Learned estimates of DFT results for possibly hypothetical materials:

Calculations on TiNi₄Zr₂Sb (space group P3̄m1, no. 164) with ML-r²SCAN yield a longitudinal wave velocity of 5.63 km s⁻¹.

With ML-r²SCAN+rVV10, we obtain for Ga₄B₄Re₅ (space group C2/m, no. 12) a longitudinal wave velocity of 5.48 km s⁻¹.

Calculations on TiVIr (space group Cmcm) with ML-r²SCAN yield a longitudinal wave velocity of 5.77 km s⁻¹.

With ML-r²SCAN, we obtain for Ag₂SrGeSi (space group I4mm, no. 107) a longitudinal wave velocity of 4.49 km s⁻¹.

With ML-r²SCAN, we obtain for Sr₃CoIn₃ (space group I4̄3m, no. 217) a longitudinal wave velocity of 3.37 km s⁻¹.

Calculations on ZnGe₄Ru₂O₁₂ (space group C2, no. 5) with ML-r²SCAN+U yield a longitudinal wave velocity of 5.87 km s⁻¹.

Calculations on Al₂Ni₆Sc₃ (space group Im3̄m, no. 229) with ML-r²SCAN yield a longitudinal wave velocity of 6.19 km s⁻¹.

Calculations on InNi₄Ca₂P₃ (space group P4̄m2, no. 115) with ML-r²SCAN yield a longitudinal wave velocity of 5.70 km s⁻¹.

With ML-r²SCAN, we obtain for InCoLiTi (space group F4̄3m, no. 216) a longitudinal wave velocity of 5.27 km s⁻¹.

Calculations on Hf₂PtSr₃O₉ (space group P2₁, no. 4) with ML-r²SCAN+U yield a longitudinal wave velocity of 5.85 km s⁻¹.

With ML-r²SCAN, we obtain for NaLiPbSnBi6 (space group P21/m) a longitudinal wave velocity of 2.28 km s⁻¹.

With ML-r²SCAN, we obtain for FeNd₃As₄ (space group C2/m, no. 12) a longitudinal wave velocity of 4.44 km s⁻¹.